# Neural-network predictions for real and hypothetical materials (not calculations)

K2O2 (space group P42/mnm); ML-DFT (r2SCAN) (remark: without LO-TO splitting); highest optical phonon frequency at Γ 834 cm^-1